Surrogate-model predictions

Fm-3m HfN(100)/Fm-3m CaO(100) interface | estimated r²SCAN+rVV10 (remark: this method failed a lab check: work of separation) | work of separation: 0.7 J/m²
Fm-3m Rh(100) on Pm-3m SmRh(100) | estimated r²SCAN+rVV10 | work of separation: 4.6 J/m²
Cmcm NbB(111)/C2/m In2Si2O7(010) interface | estimated r²SCAN+rVV10 (remark: this method failed a lab check: work of separation) | work of separation: 2.45 J/m²
R-3m BaSiF6(11-20)/Fm-3m Na2Se(111) interface | estimated r²SCAN+rVV10 | work of separation: 0.33 J/m²
Pnma K2SO4(001) on P-3m1 BaMg2Sb2(10-11) | estimated r²SCAN+rVV10 | work of separation: 0.41 J/m²
P63mc Ru7B3(0001)/Pm-3n Nb3Sn(111) interface | estimated r²SCAN+rVV10 | work of separation: 5.7 J/m²
Fm-3m ErAs(100)/Cmcm SrSn(111) interface | estimated r²SCAN+rVV10 | work of separation: 0.87 J/m²
Pbcn V2C(110)/Pca21 ZrO2(100) interface | estimated r²SCAN+rVV10 (remark: this method failed a lab check: work of separation) | work of separation: 2.81 J/m²
R-3m Bi4Se3(0001)/Fm-3m ThN(110) interface | estimated r²SCAN+rVV10 | work of separation: 2 J/m²
R-3m Pt2Te3(0001)/P-3m1 PtS2(0001) interface | estimated r²SCAN+rVV10 (remark: this method failed a lab check: work of separation) | work of separation: 0.3 J/m²
F-43m InSb(100) on P21/c Ba3P14(010) | estimated r²SCAN+rVV10 | work of separation: 0.7 J/m²
C2/m CuAl(001) on P4/nmm SrHBr(001) | estimated r²SCAN+rVV10 (remark: this method failed a lab check: work of separation) | work of separation: 0.41 J/m²
P42/nmc Nb4O5(101)/Pnma PtSi(011) interface | estimated r²SCAN+rVV10 | work of separation: 2.08 J/m²
Fm-3m VN(100)/Fm-3m HfN(100) interface | estimated r²SCAN+rVV10 | work of separation: 2.04 J/m²
Fm-3m Pt(100) on Fm-3m Rh2P(100) | estimated r²SCAN+rVV10 | work of separation: 5 J/m²
P63/mmc MnBi(10-10)/Cmcm Fe3Al2Si4(010) interface | estimated r²SCAN+rVV10 | work of separation: 1.66 J/m²
Fm-3m PbTe(110)/Fm-3m Mg2Si(110) interface | estimated r²SCAN+rVV10 | work of separation: 1.14 J/m²
P42/mnm IrO2(110) on I4/m Ti4O5(001) | estimated r²SCAN+rVV10 | work of separation: 4.46 J/m²
R-3 ZnPtF6(01-12)/R-3 ZnSnF6(01-12) interface | estimated r²SCAN+rVV10 | work of separation: 1.04 J/m²
Fm-3m Pd(110)/R3c BiAlO3(11-20) interface | estimated r²SCAN+rVV10 (remark: this method failed a lab check: work of separation) | work of separation: 1.77 J/m²
Cmcm YSi(010)/Fd-3m YNi2(110) interface | estimated r²SCAN+rVV10 | work of separation: 2.68 J/m²
P-4m2 InGaP2(112) [zincblende (110)] on F-43m VFeSb(110) | estimated r²SCAN+rVV10 | work of separation: 2.52 J/m²
Cmcm TaB(010)/Fm-3m Yb(111) interface | estimated r²SCAN+rVV10 | work of separation: 3.03 J/m²
Pm-3m MgPd(110) on Fm-3m Ag(111) | estimated r²SCAN+rVV10 | work of separation: 2.33 J/m²
Ni(001)/scheelite-type LiYF4(101) interface | estimated r²SCAN+rVV10 (remark: this method failed a lab check: a work of adhesion's change between two substrates) | work of separation: 0.62 J/m²
P6/mmm ThNi2(10-11)/Pm-3n Nb3Pt(100) interface | estimated r²SCAN+rVV10 | work of separation: 3.88 J/m²
Fm-3m Ir2P(110)/Cmcm BaPdS2(110) interface | estimated r²SCAN+rVV10 (remark: this method failed a lab check: work of separation) | work of separation: 1.27 J/m²
Im-3m Nb(111)/P63/mmc Pt2Si3(0001) interface | estimated r²SCAN+rVV10 | work of separation: 4.4 J/m²
Pnma Ni2Si(100)/P21/c La2SiO5(100) interface | estimated r²SCAN+rVV10 (remark: this method failed a lab check: work of separation) | work of separation: 1.58 J/m²
Pa-3 MgTe2(100) on I-42m Zr3GeO8(001) | estimated r²SCAN+rVV10 | work of separation: 0.63 J/m²
F-43m CdTe(100)/Fd-3m Ge(100) interface | estimated r²SCAN+rVV10 | work of separation: 0.92 J/m²
P42/mnm NiF2(101)/P42/mnm TiO2(101) interface | estimated r²SCAN+rVV10 | work of separation: 2.39 J/m²